Ca₂WMoO₈ (110) surface (I4̄)
functional: ML-RPBE
RPBE-calculated adsorption energy E_ads for CO: -0.3 eV

Gd4Ti3O12 (P-1)
functional: ML-GW (G₀W₀@r2SCAN)
estimated energy gap: 4.9 eV

1L-HfSe₂ in contact with TiC(100)
functional: ML-r2SCAN+rVV10
unrelaxed work of separation W_sep: 0.5 J/m^2

gadolinium pyrosilicate (Gd₂Si₂O₇) (C2/m)
functional: ML-DFT (r2SCAN)
remark: without LO-TO splitting
maximum zone-center phonon frequency (no LO-TO splitting): 1069 cm^-1

ThMgPd (P6̄2m)
functional: ML-DFT (r2SCAN)
compression modulus: 84 GPa

BeSiAs₂ (I4̄2d), neutral As-site vacancy, As-rich
functional: ML-r2SCAN+rVV10
E_f: 3.6 eV

YNMO (Y₂NiMnO₆) (P1)
functional: ML-DFT (r2SCAN)
compression modulus: 182 GPa

La₅Ni₂B₂N₅ (001) surface (I4/mmm)
functional: ML-DFT (r2SCAN)
work function Φ: 1.7 eV

zinc tellurite (ZnTeO₃) (Ccc2)
functional: ML-DFT (r2SCAN)
compression modulus: 51 GPa

1L-PdSe₂ in contact with HfSiS
functional: ML-r2SCAN+rVV10 with HSE06 band edges
remark: this method failed a lab check
n-type SBH: 1.0 eV

C6H14Cl2N8Sn (P21/c)
functional: ML-r2SCAN+rVV10
E_f: -0.2 eV atom⁻¹

ordered In₂.₅Ga₀.₅O₄ (F4̄3m)
functional: ML-HSE06 with spin-orbit coupling
estimated energy gap: 0.0 eV